Please note that all values here are machine-learned estimates of the indicated method's results, not actual calculations or measurements. Some random noise has been added.

With ML-r2SCAN, the film-substrate work of separation (including relaxation, with the impurity remaining on the surface where it is more stable) for the interface between Pt(001) and BiOCl(001) (matlockite structure) containing 6.6e14 atoms/cm² of F (remark: not checked against measurements) is 0.2 J/m2.
Entry for an overlayer of Sn(100) on TiSi(001) (FeB structure) with Cl at 8.5 atoms per nm² at the buried interface (remark: not checked against measurements): ML-r2SCAN relaxed separation work = 0.1 J/m2.
If ML-r2SCAN is used for the Sc(0001)-on-TaN-ended ε-Fe2N-type Ta2N(11-21) interface carrying a sheet density of 1.1e15 Al atoms per cm² (remark: not checked against measurements), the resulting work of separation (relaxed separated slabs minus the joined interface, per unit area, with the impurity on its preferred side) is about 3.3 J/m².
Based on ML-r2SCAN, the relaxed separation work (lower of the values for leaving the impurity on the film or on the substrate) for a layer of Be(0001) on a substrate of NiSi2(110) (fluorite structure) with H at 11.0 atoms per nm² sandwiched between them (remark: not checked against measurements) is estimated at about 0.1 J/m2.
